# Approximate values from a learned model for real and hypothetical materials (not first-principles results)

Q: What does ML-HSE06 give for YMgSbO (P4/nmm)?
A: The predicted band gap is 1.18 eV.

Q: What does ML-r²SCAN give for SrAu$_{12}$ (I4/mmm, tetragonal)?
A: The bulk modulus is 124 GPa.

Task: estimate the ML-HSE06 result for the (100) surface of Y$_{3}$Si$_{2}$O$_{8}$Br (Pnma, orthorhombic) (from the bulk band edges).
Answer: ionization energy 7.90 eV

Q: What does an ML model of a learned potential give for amorphous Mg65Si25Al10 oxide?
A: The density is 2.81 g/cm³.

Q: What does ML-r²SCAN give for CdPbO$_{3}$ (Pna2$_{1}$, orthorhombic)?
A: The predicted band gap is 0.20 eV.

Task: estimate the ML-r²SCAN result for Rb$_{2}$AcReN$_{4}$ (Pmn2$_{1}$, orthorhombic).
Answer: hole mass 3.17 m_e

Task: estimate the ML-r²SCAN+rVV10 result for 1L α-In$_{2}$Se$_{3}$ (octahedral In down) supported on Cu(111).
Answer: unrelaxed work of separation 1.25 J/m²

Q: What does ML-r²SCAN+rVV10 give for 2L-V$_{2}$CS$_{2}$ (remark: this method failed a lab check)?
A: The work of separation is 0.401 J/m².

Q: What does ML-r²SCAN give for GeRh$_{2}$Se$_{4}$ (Fd-3m, cubic)?
A: The formation energy is -0.43 eV/atom.

Task: estimate the ML-r²SCAN+rVV10 with HSE06 band edges result for Fm-3m Ir(100) on Cmce FeSi2(201) (remark: this method failed a lab check).
Answer: electron barrier 1.15 eV

Task: estimate the ML-r²SCAN+rVV10 result for the (211) surface of LiMoO3 (Pm-3m).
Answer: work function 4.63 eV

Task: estimate the ML-r²SCAN+rVV10 result for Ca5Si2N6 (P-421m).
Answer: predicted band gap 2.63 eV

Task: estimate the ML-r²SCAN result for a neutral O vacancy in NaPaO3 (R-3) (O-rich).
Answer: formation energy 6.34 eV

Q: What does an ML model of a learned potential give for amorphous Y49Si46Ti5 oxide?
A: The density is 3.87 g/cm³.

Task: estimate the ML-r²SCAN result for a neutral C vacancy in Pa3Zr2C5 (C2/m) (C-rich).
Answer: formation energy 1.58 eV

Q: What does ML-r²SCAN give for the (010) surface of CuAuSn$_{2}$Se$_{4}$ (Fmm2, orthorhombic)?
A: The surface energy is 0.18 J/m2.